YGe₂TaO₈ [I4̄m2, #119] was studied in ML-r²SCAN, where its valence-band hole effective mass equals 2.97 m_0.
Within ML-r²SCAN, a-HfO₂ with a crystalline TaVSb₂ metal gate (remark: a learned potential made the glass) is found to have a rigid work of separation of 0.77 J/m^2.
Cu₂LaO₄ [C2/c, #15] was studied in ML-r2SCAN+U (remark: without LO-TO splitting), where its highest Γ-point phonon frequency equals 626 cm⁻¹.
Within ML-HSE06 + spin-orbit coupling, the junction between Al₀.₉₃₇₅Ga₀.₀₆₂₅As and Al₀.₅Ga₀.₅As (substrate: GaAs(001)) (remark: this method failed a lab check) is found to have a valence band discontinuity ΔE_v (positive if higher in Al₀.₉₃₇₅Ga₀.₀₆₂₅As) of -0.26 eV.